Surrogate-model predictions for real and hypothetical materials (not simulated directly)

Calculations on CrHfSbO6 (space group P1) with ML-r2SCAN+U yield a me* of 1.10 mₑ. Calculations on CaNi(SeO4)2 (space group R-3) with ML-r²SCAN yield a me* of 0.54 mₑ. Calculations on triclinic BaGe2O4 (space group P-1, no. 2) with ML-r²SCAN yield a me* of 1.12 mₑ. With ML-r²SCAN, we obtain for tetragonal CsRbAl2F8 (space group I-4, no. 82) a me* of 0.55 mₑ.